Machine-learning estimates, not calculations

According to ML-estimated hybrid DFT (HSE06), Br on O's site next to W on Hf's site in monoclinic HfO2 (P21/c) has a binding energy (positive if they attract) (between neutral defects) of 1.37 eV.
At the estimated DFT (r2SCAN) level, Cu migration by the vacancy mechanism in SiC (P63mc) (4H, on C's site, paired with a vacancy of C, charge +1) shows a migration barrier of 4.16 eV.
According to estimated hybrid DFT (HSE06), Te migration by the vacancy mechanism in InP (F-43m) (zinc-blende, on P's site, paired with a vacancy of P, charge +4) has a migration barrier of 2.06 eV.
According to ML-hybrid DFT (HSE06), the Ag–C complex ($\mathrm{Ag_{Si}}$–$\mathrm{C_{i}}$) in silicon has a binding energy (positive if they attract) (Fermi level at mid-gap) of 1.44 eV.
According to ML-estimated hybrid DFT (HSE06), the S–C complex ($\mathrm{S_{O}}$–$\mathrm{C_{i}}$) in orthorhombic disilicon dinitride oxide (Cmc2$_1$, no. 36) has a binding energy (positive if they attract) (S_O(0) + C_i(+2) → S_O–C_i(+2)) of 0.84 eV.
According to ML-hybrid DFT (HSE06), the P–Na complex ($\mathrm{P_{Si}}$–$\mathrm{Na_{i}}$) in alpha-quartz silica has a binding energy (positive if they attract) (between neutral defects) of 3.72 eV.
At the estimated hybrid DFT (HSE06) level, interstitial Au diffusion in cuprite cuprous oxide (Pn-3m, no. 224) (+1 charge state) shows a migration barrier of 0.56 eV.
At the ML-hybrid DFT (HSE06) level, the Cu–H complex ($\mathrm{Cu_{i}}$–$\mathrm{H_{i}}$) in alpha-alumina (R-3c, no. 167) shows a binding energy (positive if they attract) (Cu_i(+1) + H_i(+1) → Cu_i–H_i(+2)) of 0.04 eV.
At the surrogate hybrid DFT (HSE06) level, the In–Cl complex ($\mathrm{In_{Zr}}$–$\mathrm{Cl_{i}}$) in monoclinic zirconia (P2$_1$/c, no. 14) shows a binding energy (positive if they attract) (In_Zr(0) + Cl_i(+1) → In_Zr–Cl_i(+1)) of 0.99 eV.
At the surrogate hybrid DFT (HSE06) level, diffusion of O-site Se via O vacancies in hexagonal lanthanum oxide (P-3m1, no. 164) (neutral) shows a migration barrier of 3.05 eV.
At the ML-predicted hybrid DFT (HSE06) level, the Br–K complex ($\mathrm{Br_{N}}$–$\mathrm{K_{i}}$) in β-silicon nitride (P6$_3$/m, no. 176) (remark: shallow levels aren't counted) shows a transition level above valence band (+3/+1) of 2.56 eV.
According to surrogate hybrid DFT (HSE06), the Sr–Li complex ($\mathrm{Sr_{In}}$–$\mathrm{Li_{i}}$) in CuAu-I ordered In$_{0.5}$Ga$_{0.5}$As (P-4m2, no. 115) (an ordered alloy) has a binding energy (positive if they attract) (Sr_In(-1) + Li_i(+1) → Sr_In–Li_i(0)) of 0.4 eV.